In place of calculations or measurements, all entries below give a machine-learned model's estimate of what the named method would yield. Some random noise has been added.

ML-HSE06 puts the neutral-pair binding energy for the nearest-neighbour configuration of a vacancy left by a missing Mo atom and the Ni adatom in monolayer MoSe2 at 4.3 eV.
The binding energy (cost of moving the two defects far apart, all species neutral) that ML-HSE06 assigns to the nearest-neighbour pair of an extra Al atom between lattice sites and the Ga_Ge substitutional defect in germanium is 1.4 eV.
ML-HSE06 binding energy (separated minus paired, all defects neutral) for the nearest-neighbour configuration of Al on the Cu sublattice and substitutional Te on the O site in Cu2O: -0.5 eV.
If ML-r2SCAN+rVV10 is used for TiN(001) in contact with NiGe(210) (MnP structure) across an interface containing N at 7.0 atoms per nm² (remark: this method has passed no lab check, and failed one on pairs that react), the resulting relaxed separation work is 2.02 J/m2.
Here the defect-pair binding energy (all species neutral, positive for attraction) for a pair of adjacent defects in monolayer MoSe2 comprising a single S adatom and the Al_Mo substitutional defect is given by ML-HSE06 as 0.8 eV.
For the pair binding energy for Hf at an interstitial site and F at an interstitial site in adjacent positions in the Ge (Fd-3m) lattice (remark: all defects neutral), the ML-HSE06 value is 2.0 eV.
In this work, the interfacial work of separation for the La(001)/Nb2C(01-11) (anti-CdI2 structure) stack with F at a coverage of 0.88 ML between the layers (remark: this method has passed no lab check, and failed one on pairs that react) at the ML-r2SCAN+rVV10 level is 2.1 J/m².
Within ML-r2SCAN, the segregation energy (minimum dopant energy over interface sites minus its energy within the semiconductor) for a single Fe interstitial at the Si(111) face beneath a layer of MoAl5 (remark: an idealized interface) comes to -2.8 eV.
